Properties predicted by machine learning for materials that may not exist (not calculations).

Compound, Space group, Functional, Maximum longitudinal piezoelectric coefficient e_33* [C/m²]
Al₂Cu₂Te₃S, P2, ML-r2SCAN+rVV10 and r2SCAN, 0.10
BaCdTeS, R3m, ML-r2SCAN+rVV10 and r2SCAN, 0.30
SrHg₂CdS₄, I4̄2m, ML-r2SCAN+rVV10 and r2SCAN, 0.67
RaGaScO4, C2, ML-r²SCAN, 0.87
Ag₂ScBS₄, I4̄, ML-r²SCAN, 0.34
CuGaSeS, Cc, ML-r²SCAN, 0.09
Ag3Ba3GaP4, P63mc, ML-r2SCAN+rVV10 and r2SCAN, 0.21
RbTiCdAs₂, Cmc2₁, ML-r²SCAN, 0.16
Sr₁₄Sn₃As₁₂, R3, ML-r2SCAN+rVV10 and r2SCAN, 0.54
Cd4Te3Se, Pmm2, ML-r²SCAN, 0.12
Cu2ZnSnTe2S2, Fdd2, ML-r²SCAN, 0.16
KYGeS₄, P2₁, ML-r2SCAN+rVV10 and r2SCAN, 0.26
InAl₂N₃, Cmc2₁, ML-r²SCAN, 1.32
Sr₂Sc₂O₅, Ima2, ML-r²SCAN, 0.64
CaGaSiO₄(OH), P2₁2₁2₁, ML-r²SCAN, 0.12
Na3Mg2Sn2P5, P-4m2, ML-r2SCAN+rVV10 and r2SCAN, 0.29
Ti₃Mn₃SiGeO₁₆, P6₃mc, ML-r2SCAN+U and HSE06, 0.35
La₃CrO₇, C222₁, ML-r2SCAN and HSE06, 0.15
MgHg3Te4, P-43m, ML-r²SCAN, 0.11
NaGeON, Pca2₁, ML-r²SCAN, 0.67
ErScCF2, P3m1, ML-r²SCAN, 0.96
KGaVF₆, P312, ML-r2SCAN+U and HSE06, 0.03
MgNp₆O₆F₁₁, P3, ML-r2SCAN+U and HSE06, 0.50